compound  symmetry  method  remark  result
a-B13Co72Nb15  -  ML-r²SCAN  a learned potential made the glass  dens. 8.59 g/cm3
Y6Mg3Ta2Ni3Ir10  R3m  ML-PBEsol + SOC  -  resistivity ρ at 300 K 57 μΩ-cm